Formula	Symmetry	Case	Theory	Remark	Trap level Et − Ev (+/0) [eV]
BaSiS3	Cccm	vacancy on the sulfur sublattice (V_S)	ML-HSE	further charges may be stable	1.39
HfZrFe2Ru2Si2	R3c	Si vacancy	ML-HSE	further charges may be stable	0.34
Ba3MgTa2O9	P-3m1	antimony-on-oxygen substitution (Sb_O)	ML-DD-RSH-CAM	further charges may be stable	3.83
Li3NbSe4	P-43m	niobium self-interstitial (Nb_i)	ML-r2SCAN+rVV10 with HSE06 band edges	further charges may be stable	2.05
Ba2LaTaO6	P21/c	selenium-on-oxygen substitution (Se_O)	ML-r2SCAN with HSE06 band edges	further charges may be stable	1.57
Cu2InGaO4	P-3m1	Br on O's site	ML-r2SCAN with HSE06 band edges	further charges may be stable	1.76
AgCu2PSe4	I-42m	nickel-on-copper substitution (Ni_Cu)	ML-r2SCAN with HSE06 band edges	further charges may be stable	0.44
AgZn2AlS4	I-42m	nickel-on-silver substitution (Ni_Ag)	ML-HSE	further charges may be stable	1.21
Zr2Pd2GaSb	Cm	vacancy on the antimony sublattice (V_Sb)	ML-DD-RSH-CAM	further charges may be stable	0.40
Ca2PdO4	Pbam	lithium-on-calcium substitution (Li_Ca)	ML-HSE	further charges may be stable	0.18
Ba2CaWO6	I4/m	nitrogen-on-oxygen substitution (N_O)	ML-r2SCAN with HSE06 band edges	further charges may be stable	1.72
cubic perovskite SrSiO3	-	magnesium-on-oxygen substitution (Mg_O)	ML-DD-RSH-CAM	further charges may be stable	5.16